# Estimates from a network trained on simulations for materials that may not exist (not first-principles results)

Fm-3m BaS(100) on P42/mnm MgSb2O6(101) by ML-r2SCAN+rVV10 (remark: this method failed a lab check) => work of separation W_sep 0.96 J m⁻²